AlGa₄Fe₅Co₄Ni₆Ir₂ (space group C2/m) was studied in ML-r²SCAN (remark: probably metallic, and in good metals electrons carry most of the heat), where its minimum lattice thermal conductivity equals 1.2 W/(m K).

MnPdAl₂ (space group P4/mmm) was studied in ML-r²SCAN (remark: probably metallic, and in good metals electrons carry most of the heat), where its minimum lattice thermal conductivity equals 1.2 W/(m K).